Machine-learning estimates, not calculations

Crystal & Symmetry & System & Method & Remark & Result \\
\hline
β-Ga2O3 & C2/m & Y on Ga's site next to interstitial C & ML-predicted HSE06 & - & fixed-charge binding energy for Y_Ga(0) + C_i(+1) → Y_Ga–C_i(+1) 0.05 eV \\
zinc-blende ZnSe & - & Sb on the Zn site paired with a Zn vacancy carrying total charge +1 & estimated r2SCAN & - & migration barrier 1.86 eV \\
monoclinic HfO2 & - & Nb_Hf-Ta_Hf complex & ML-estimated HSE06 & - & binding energy at E_F = the host's own trapped hole's level -0.15 eV \\
monoclinic ZrO2 & - & Hf_Zr substitutional defect and B occupying one Zr site on neighbouring sites & ML-predicted HSE06 & - & binding energy evaluated at the host's own trapped hole's level 0.01 eV \\
ZnS & - & F(i)(-1), zinc-blende & ML-estimated r2SCAN & - & migration barrier 1.24 eV \\
ZnTe & F-43m & Al in place of one Zn atom paired with Mo replacing a Zn atom & ML-HSE06 & - & energy released by the reaction Al_Zn(+1) + Mo_Zn(+1) → Al_Zn–Mo_Zn(+2) -0.18 eV \\
molybdenite (MoS2) & P63/mmc & interstitial Cl next to interstitial H & ML-estimated HSE06 & - & charge-conserving binding energy for Cl_i(0) + H_i(0) → Cl_i–H_i(0) 1.25 eV \\
rutile GeO2 & - & C_O–V_O pair in charge state 0 & surrogate HSE06 & - & energy barrier for diffusion (excluding formation) 2.66 eV \\
α-Al2O3 & - & In_Al-Li_Al complex & surrogate HSE06 & - & energy gain upon In_Al(0) + Li_Al(+2) → In_Al–Li_Al(+2) 0.14 eV \\
diamond cubic Si & Fd-3m & Ag_Si-In_Si pair & ML-estimated HSE06 & - & binding energy (positive if they attract) (Ag_Si(0) + In_Si(-1) → Ag_Si–In_Si(-1)) 0.87 eV \\
bixbyite In2O3 & - & interstitial B atom carrying total charge +1 & ML-estimated r2SCAN & - & migration barrier 1.76 eV \\
2H-WS2 & - & interstitial Be atom with Mo substituting for W as its nearest neighbour & ML-HSE06 & shallow levels aren't counted & +2/+1 thermodynamic level (from VBM) 0.73 eV \\
4H-SiC & - & substitutional Lu on the Si site next to one Ga atom in place of a host Si atom & estimated HSE06 & - & charge-conserving binding energy for Ga_Si(0) + Lu_Si(0) → Ga_Si–Lu_Si(0) 0.53 eV \\
α-quartz SiO2 & - & complex of an extra, interstitial C atom and an extra, interstitial Cu atom & ML-HSE06 & - & stabilization energy of the pair in C_i(-1) + Cu_i(+1) → C_i–Cu_i(0) 3.03 eV \\
rock-salt MgO & - & Ti occupying one Mg site immediately neighbouring Cl on the O sublattice & ML-predicted HSE06 & shallow levels aren't counted & distance of the +2/+1 level below the conduction band 2.37 eV \\
wurtzite GaN & P63mc & Ge_Ga-C_i pair & ML-predicted HSE06 & - & binding energy (positive if they attract) (between neutral defects) 1.02 eV \\
Si2N2O & Cmc21 & one As atom in place of a host N atom adjacent to the V_N defect & surrogate HSE06 & - & binding energy of the neutral pair 0.96 eV \\
zinc-blende InP & - & hafnium replacing an indium atom paired with silicon substituting for indium & ML-estimated HSE06 & - & binding energy (positive if they attract) (Fermi level at the valence band's top) -0.3 eV \\
wurtzite AlN & - & As on Al's site next to a vacancy of Al & ML-estimated HSE06 & - & binding energy (positive if they attract) (As_Al(+2) + v_Al(-2) → As_Al–v_Al(0)) 2.72 eV \\
hafnon, HfSiO4 & - & B substituting for Si paired with a La_Si substitution & ML-HSE06 & shallow levels aren't counted & transition level for -1/-2 relative to the VBM 2.34 eV \\
cubic CdTe & - & As on Te's site next to interstitial Co & ML-HSE06 & shallow levels aren't counted & +1/0 transition level relative to the CBM (downward) 0.97 eV \\
rutile SnO2 & P42/mnm & one Zr atom in place of a host Sn atom directly beside the Cr_i defect & ML-estimated HSE06 & - & neutral-state association energy 0.29 eV \\
rutile TiO2 & - & Mg on Ti's site next to interstitial Cl & estimated HSE06 & shallow levels aren't counted & position of the +1/-1 level above the VBM 0.52 eV \\
HfZrO4 & Pc & Ag on Hf's site next to interstitial Mn, an ordered alloy & surrogate HSE06 & - & energy lowering upon pairing, Ag_Hf(-2) + Mn_i(+4) → Ag_Hf–Mn_i(+2) 2.94 eV \\